Estimated by a model fitted to DFT

crystal; functional; remark; result
MgAg(100) on SiC2N4(100); estimated r²SCAN+rVV10; this method failed a lab check: work of separation; work of separation (WoS) 1.6 J m⁻²
FeRh(100) on MnPd(110); estimated r²SCAN+rVV10; -; work of separation (WoS) 3.4 J m⁻²
IrGe4(10-11) on TaC(100); estimated r²SCAN+rVV10; -; work of separation (WoS) 1.9 J m⁻²
Sn(100)/SnO2(100) (rutile type); estimated r²SCAN+rVV10; this method failed a lab check: a work of adhesion's change between two substrates; interfacial cleavage energy 0.9 J m⁻²
ThIr5(0001) on Ti6O(0001); estimated r²SCAN+rVV10; -; work of separation (WoS) 7.2 J m⁻²
P63/mmc Pt2B(10-10) on Fm-3m Au(110); estimated r²SCAN+rVV10; -; work of separation (WoS) 2.5 J m⁻²
Nb(110) on PdTe(10-10); estimated r²SCAN+rVV10; -; work of separation (WoS) 3.1 J m⁻²
CoAl(110) on YSF(10-10); estimated r²SCAN+rVV10; this method failed a lab check: work of separation; work of separation (WoS) 1.1 J m⁻²
AgMg(110)/HfO2(−111) (baddeleyite structure); estimated r²SCAN+rVV10; this method failed a lab check: a work of adhesion's change between two substrates; interfacial cleavage energy 0.9 J m⁻²
Li2AgSb(110) on ZnAl2O4(110); estimated r²SCAN+rVV10; -; work of separation (WoS) 1.3 J m⁻²
P42/mbc SeO2(100) on Pnma LaBO3(100); estimated r²SCAN+rVV10; -; work of separation (WoS) 0.9 J m⁻²
TiIr3(111) on AlB2(0001); estimated r²SCAN+rVV10; -; work of separation (WoS) 4.8 J m⁻²
Ti9Se2(010) on TiRe(110); estimated r²SCAN+rVV10; -; work of separation (WoS) 3.5 J m⁻²
Pd16S7(110) on PbTe(110); estimated r²SCAN+rVV10; this method failed a lab check: work of separation; work of separation (WoS) 1.6 J m⁻²
MoSi2(101) on YPt3(110); estimated r²SCAN+rVV10; -; work of separation (WoS) 4.5 J m⁻²
Sn(100) on Ti-ended Ti2AlC(0001) (211 MAX structure); estimated r²SCAN+rVV10; this method has passed no lab check, and failed one on pairs that react; interfacial cleavage energy 3.4 J m⁻²